According to ML-r2SCAN, SrAgAs2 (space group Cm, monoclinic) has a reflectance at a wavelength of 550 nm of 34 %.